Approximate values from a learned model for real and hypothetical materials.

With ML-r2SCAN+rVV10, we obtain for melt-quenched amorphous Hf0.77Al0.15Zr0.08O1.497N0.285 (remark: a learned potential made the glass) a formation energy of -3.3 eV/atom.

With ML-r2SCAN meta-GGA, we obtain for PtCuZnAl (F-43m) a G-modulus of 38 GPa.

With ML-r2SCAN+rVV10 with HSE06 band edges, we obtain for I-42m Cu2ZnGeS4(110) on Fm-3m BaSe(100), fit 2 a valence band offset ΔEv (positive if lower in the substrate) of 0.0 eV.

Calculations on CoGaHfS5 (cobalt gallium hafnium sulfide) (P-1, #2) with ML-r2SCAN+rVV10 yield a formation energy per atom of -1.0 eV/atom.

Calculations on PaV(PO4)2 (P-3m1, #164) with ML-r2SCAN+U yield a formation energy per atom of -2.9 eV/atom.

With ML-r2SCAN meta-GGA, we obtain for TlInS3 (thallium indium sulfide) (P21/c, #14) (at a temperature of 300 K) a phonon thermal conductivity of the isotopically pure crystal of 0.4 W/(m·K).

Calculations on Fe2Ge7Bi7Se31 (P3, #143) (temperature: 300) with ML-r2SCAN+rVV10 yield an isotropic average of the lattice thermal conductivity tensor at 300 K without isotopic disorder (phonon Boltzmann equation, r2SCAN meta-GGA) of 0.8 W/(m·K).

With ML-r2SCAN+U, we obtain for CoGe(BO3)2 (R-3, #148) a hole effective mass mp* of 7 m0.

With ML-r2SCAN meta-GGA, we obtain for TmSbO4 (P-1, #2) an electronic dielectric permittivity εel (r2SCAN meta-GGA) of 4.0.

With ML-r2SCAN+rVV10, we obtain for AgMg(110) on TiO2(101) (rutile structure) (remark: this method failed a lab check) a work of separation W_sep of 1.4 J/m2.

With ML-r2SCAN meta-GGA, we obtain for La2Pd2SbAs (R-3m, #166) a predicted VBM–CBM gap of 0.0 eV.

Calculations on BaTa2O6 (I4/mmm) (at 300 K) with ML-r2SCAN meta-GGA yield a phonon thermal conductivity of the isotopically pure crystal of 7 W/(m·K).

With ML-r2SCAN meta-GGA, we obtain for YAg3Te3 (R-3) an electronic dielectric permittivity εel (r2SCAN meta-GGA) of 10.

With an ML model of a dielectric-dependent hybrid+SOC, we obtain for the SrTi0.5Hf0.5O3/SrSnO3 heterojunction, (001) orientation, at the in-plane lattice constant of BaZr0.75Ti0.25O3 (remark: this method failed a lab check) a conduction band offset ΔEc (positive if lower in the first layer) of -1.0 eV.

With ML-HSE06+SOC, we obtain for In0.5625Ga0.4375As/Al0.625Ga0.375As0.5Sb0.5 on InAs(001) (remark: this method failed a lab check) a valence band offset ΔEv (positive if lower in the second layer) of 0.0 eV.

With ML-r2SCAN+D3, we obtain for melt-quenched amorphous Ga20Si9Te43Se28 (remark: a learned potential made the glass) a predicted electronic gap not counting tail states of 1.2 eV.